Q: What does ML-DFT (r2SCAN) give for an orthorhombic I1 S1 Tb1(100) slab in Pbca (remark: 4f levels left out)?
A: The ionization potential is 6.56 eV.

Task: estimate the ML-HSEsol result for Rb3SeS2 in Pbam.
Answer: static dielectric constant 6.19

Q: What does ML-r²SCAN+rVV10 give for PrAg3Te3 in R3?
A: The shear modulus is 15.1 GPa.

Q: What does ML-DFT (r2SCAN) give for Sc2GaIrRh4 in P-6m2?
A: The bulk modulus is 194 GPa.

Task: estimate the ML-r²SCAN with HSE06 band edges result for Hf5Si3 on β-Ga2O3(100) (remark: this method failed a lab check).
Answer: electron barrier 0.12 eV

Q: What does an ML model of a learned potential give for As42Al14Sb11Se21Te12 glass?
A: The density is 4.74 g/cm³.

Task: estimate the ML-DFT (r2SCAN) result for amorphous Cu71Co21Mo8 (remark: a learned potential made the glass).
Answer: formation energy 0.21 eV/atom

Task: estimate the ML-r²SCAN+rVV10 result for 64Al2O3-27Nb2O5-9P2O5 glass (mol%) (remark: a learned potential made the glass).
Answer: formation energy -3.02 eV/atom

Task: estimate the ML-DFT (r2SCAN) result for the amorphous SiO2/HfO2 interface modified by an oxide layer of 75 at.% P and 25 at.% Ca on a cation basis (remark: a learned potential made the glass; this method failed a lab check; the HfO2 is largely crystalline).
Answer: threshold shift -0.546 V

Q: What does ML-r²SCAN+rVV10 give for a Ni (111) coating on NiGe (011) (MnP structure) (remark: this method failed a lab check)?
A: The work of separation is 3.01 J/m².

Q: What does an ML model of the study of adsorption in HSE06+D4 (starting from r²SCAN's structures) give for a tetragonal intermetallic CuAl9(110) slab in P4/mmm?
A: The adsorption energy of F by HSE06+D4 is -1.60 eV.

Task: estimate the ML-r²SCAN+U result for monoclinic K3MgPd3O8 (potassium magnesium palladium oxide) in C2/m.
Answer: hole mass 5.5 m_e

Q: What does ML-DFT (r2SCAN) give for a (001) slab of orthorhombic Ca2SiO4 (calcium orthosilicate) in Pnma?
A: The ionization potential is 5.01 eV.

Task: estimate the ML-HSE06 on a learned potential's paths result for migration of the Sr vacancy in hexagonal Sr4Ta2O9 (strontium tantalum oxide) in P6_3/m (ion charge: 2, path: the easiest).
Answer: migration barrier 0.99 eV

Task: estimate the ML-DFT (r2SCAN) result for monoclinic Al1 Bi5 Fe1 Nb4 Rh6 Ti1 in P2_1/c (remark: without LO-TO splitting).
Answer: highest zone-center phonon 300 cm-1

Task: estimate the ML-DFT (r2SCAN) result for hexagonal Ru6ZnP4 (ruthenium zinc phosphide) in P-6m2.
Answer: plasma frequency 3.06 eV

Q: What does ML-r²SCAN+rVV10 give for orthorhombic C6H3N3O9 in Imm2 (calculated at 300 K)?
A: The isotopically pure lattice thermal conductivity is 6.0 W/(m K).

Q: What does ML-r²SCAN+rVV10 give for MgAu2F8 in C2/m?
A: The electron effective mass is 1.75 m_e.

Q: What does ML-DFT (r2SCAN) give for a (210) slab of orthorhombic K3BiSe3 (potassium bismuth selenide) in Pnma?
A: The ionization potential is 4.26 eV.

Task: estimate the ML-r²SCAN+U result for a neutral P vacancy (V(P)) in cubic Lu2 O7 P2 in Fd-3m (P-rich regime).
Answer: formation energy 1.52 eV

Task: estimate the ML model of the study of adsorption in HSE06+D4 (starting from r²SCAN's structures) result for the (021) surface of MgNb3N4 in Cmmm.
Answer: adsorption energy of H by HSE06+D4 -0.21 eV

Task: estimate the ML-DFT (r2SCAN) result for orthorhombic C16 P3 S7 Sc44 in Pca2_1 (remark: without LO-TO splitting).
Answer: highest zone-center phonon 587 cm-1

Task: estimate the ML-DFT (r2SCAN) result for the (103) surface of CaAlBi in P4/nmm.
Answer: surface energy 0.36 J/m2

Q: What does ML-DFT (r2SCAN) give for Be2SeO in P-4m2?
A: The mean linear thermal expansion at 300 K is 6.9 ppm/K.